Wherever a method is named below, the value is a machine-learned estimate of what it would give, not a calculation or measurement. Some random noise has been added.

Note on a V_Cu-Br_O pair in cuprite cuprous oxide: E_bind for neutral defects (isolated defects minus complex) with surrogate HSE06 is 3.1 eV.
The table lists the surrogate r2SCAN interface segregation energy for a single Ni interstitial at the Si(001) face beneath a layer of TiNi2Ga (remark: an idealized interface) as -1.5 eV.
The short answer is that the surrogate r2SCAN work of separation (relaxed separated slabs minus the joined interface, per unit area, with the impurity on its preferred side) for the Sc(0001)-on-ζ-Fe2N-structured W2C(111) interface carrying a sheet density of 6.1e14 S atoms per cm² (remark: not checked against measurements) is 3.1 J/m^2.
Within surrogate HSE06, the pair binding energy (energy of the isolated neutral defects minus that of the neutral pair) for an added Nb atom on top of the layer as a nearest neighbour of one Sb atom in place of a host Se atom in 1L MoSe2 comes to 1.22 eV.
The relaxed separation work (lower of the values for leaving the impurity on the film or on the substrate) for a layer of In(101) on a substrate of aluminium diboride-structured MgB2(10-11) with F at a coverage of 1 ML sandwiched between them (remark: this method has passed no lab check, and failed one on pairs that react), according to surrogate r2SCAN+rVV10, is about 0.5 J/m^2.
Result for a Pt–vacancy defect pair (Pt_Be–v_O) in bromellite (beryllium monoxide), surrogate HSE06 level, complex binding energy (neutral pair from neutral constituents, positive if bound): 4.1 eV.
For a system consisting of Ti(0001) deposited over 4.5e14 atoms/cm² of Cl on Sr-terminated orthorhombic perovskite-structured SrHfO3(010) (remark: not checked against measurements), the surrogate r2SCAN work of separation (relaxed separated slabs minus the joined interface, per unit area, with the impurity on its preferred side) is about 0.5 J/m^2.
Entry for substitutional Ga on the Ge site at an interface site in the Pd (fcc)/Ge(001) stack (remark: an idealized interface): surrogate r2SCAN dopant segregation energy (best interface site relative to the semiconductor interior, negative if the interface is preferred) = -0.8 eV.
Estimated Eb (energy released on pairing) for neutral defects for N on O's site next to interstitial vanadium in β-Ga2O3 (C2/m) (surrogate HSE06): 3.77 eV.
The surrogate HSE06 value of the binding energy Eb (neutral defects, > 0 is attractive) for sulfur on the nitrogen site next to hydrogen in an interstitial position (S_N–Hᵢ) in β-Si₃N₄ is 0.6 eV.
